Surrogate-model predictions

With ML-predicted r2SCAN+rVV10, we obtain for an orthorhombic Rb2Se3 (010)/tetragonal RbAgO (110) stack a work of separation W_sep of 0.36 J/m^2.